Machine-learning estimates, not calculations

With surrogate r2SCAN+rVV10, we obtain for hexagonal ScTe(101̄0) covered by bcc Ta(111) an interfacial work of separation of 1.85 J/m^2.

Calculations on rhombohedral RbErS₂(101̄1) covered by tetragonal PaAs₂(001) with surrogate r2SCAN+rVV10 (remark: this method failed a lab check: work of separation) yield an interfacial work of separation of 0.56 J/m^2.

Calculations on Pm-3m TbHg(100) on Pnma HfSi(210) with surrogate r2SCAN+rVV10 yield an interfacial work of separation of 2.67 J/m^2.

Calculations on antifluorite Li₂O(111) covered by cubic BP(111)B with surrogate r2SCAN+rVV10 yield an interfacial work of separation of 1.35 J/m^2.

With surrogate r2SCAN+rVV10, we obtain for cubic ZrO₂(111) covered by NaCl-type ThGe(100) (remark: this method failed a lab check: work of separation) an interfacial work of separation of 1.12 J/m^2.

Calculations on P4/nmm HfSiS(001) on Pm-3m BaSnO3(100) with surrogate r2SCAN+rVV10 (remark: this method failed a lab check: work of separation) yield an interfacial work of separation of 0.94 J/m^2.

With surrogate r2SCAN+rVV10, we obtain for bcc W(111) covered by hexagonal Hf₅Al₃N(0001) an interfacial work of separation of 5.39 J/m^2.

With surrogate r2SCAN+rVV10, we obtain for cubic TiRu(110) covered by cubic Nb₃Sn(110) an interfacial work of separation of 4.76 J/m^2.

Calculations on orthorhombic Rb₂S₃(010) covered by hexagonal Ti₅Si₃(101̄0) with surrogate r2SCAN+rVV10 (remark: this method failed a lab check: work of separation) yield an interfacial work of separation of 3.3 J/m^2.

With surrogate r2SCAN+rVV10, we obtain for Fm-3m HoTe(100) on R-3c IrF3(10-11) (remark: this method failed a lab check: work of separation) an interfacial work of separation of 3 J/m^2.

Calculations on cubic BaS(100) covered by CsCl-type HoHg(110) with surrogate r2SCAN+rVV10 (remark: this method failed a lab check: work of separation) yield an interfacial work of separation of 0.87 J/m^2.

Calculations on the CaTiO₃(100)–In(101) interface with surrogate r2SCAN+rVV10 (remark: this method failed a lab check: a work of adhesion's change between two substrates) yield an interfacial work of separation of 0.61 J/m^2.